Crystal; Space group; Case; Functional; Impurity solution energy relative to its pure element [eV]
Zr; P63/mmc; Pt at infinite dilution; ML-r2SCAN; -1.3
fcc Ti; -; Zn at infinite dilution; ML-r2SCAN; -0.4